# Values estimated by a neural network for materials that may not exist

* Ca<sub>6</sub>Zn<sub>4</sub>GaSb (C2, no. 5): ML-DFT-r2SCAN plasmonic figure of merit −ε′/ε″ at 633 nm 0.42
* MgIr<sub>2</sub>Si (Cmcm, no. 63): ML-DFT-r2SCAN plasmonic figure of merit −ε′/ε″ at 633 nm 0.11
* MgCe<sub>2</sub>Pd (P6<sub>3</sub>/mmc, no. 194): ML-DFT-r2SCAN plasmonic figure of merit −ε′/ε″ at 633 nm 0.35
* BaMnRhAs<sub>2</sub> (I-4m2, no. 119): ML-DFT-r2SCAN plasmonic figure of merit −ε′/ε″ at 633 nm 0.02
* Ni<sub>2</sub>Pt (P-1, no. 2): ML-DFT-r2SCAN plasmonic figure of merit −ε′/ε″ at 633 nm 0.60
* Ag<sub>2</sub>AlSn (P4/mmm, no. 123): ML-DFT-r2SCAN plasmonic figure of merit −ε′/ε″ at 633 nm 0.82
* Ca2InAl (Fm-3m): ML-DFT-r2SCAN plasmonic figure of merit −ε′/ε″ at 633 nm 0.55
* TiWAs4 (Cm): ML-DFT-r2SCAN plasmonic figure of merit −ε′/ε″ at 633 nm 0.01
* Er<sub>6</sub>GaNi<sub>4</sub>GePt<sub>6</sub> (Cmc2<sub>1</sub>, no. 36): ML-DFT-r2SCAN plasmonic figure of merit −ε′/ε″ at 633 nm 0.10
* Sc2FeCuZn4 (Amm2): ML-DFT-r2SCAN plasmonic figure of merit −ε′/ε″ at 633 nm 0.20
* SrSc2Ga3 (Cmmm): ML-DFT-r2SCAN plasmonic figure of merit −ε′/ε″ at 633 nm 0.07
* Cu<sub>3</sub>Ag<sub>4</sub>Ga (Cmmm, no. 65): ML-DFT-r2SCAN plasmonic figure of merit −ε′/ε″ at 633 nm 2.13